antimony(0001) contact to hafnium disulfide monolayer; ML-r²SCAN+rVV10; energy per unit area to separate the interface into unrelaxed slabs 0.25 J/m²
monolayer WS2 on IrO2(110); ML-r²SCAN+rVV10; energy per unit area to separate the interface into unrelaxed slabs 0.55 J/m²
silver(100) contact to WSi2N4 monolayer; ML-r²SCAN+rVV10; energy per unit area to separate the interface into unrelaxed slabs 0.43 J/m²
monolayer WS2 on TiSe2; ML-r²SCAN+rVV10; energy per unit area to separate the interface into unrelaxed slabs 0.28 J/m²
monolayer h-BN on NiAl(110); ML-r²SCAN+rVV10; energy per unit area to separate the interface into unrelaxed slabs 0.30 J/m²
arsenic(0001) contact to gallium(II) sulfide monolayer; ML-r²SCAN+rVV10; energy per unit area to separate the interface into unrelaxed slabs 0.22 J/m²
monolayer SnSe on Cr(110); ML-r²SCAN+rVV10; energy per unit area to separate the interface into unrelaxed slabs 4.11 J/m²
titanium ditelluride contact to bismuth selenide monolayer; ML-r²SCAN+rVV10; energy per unit area to separate the interface into unrelaxed slabs 0.25 J/m²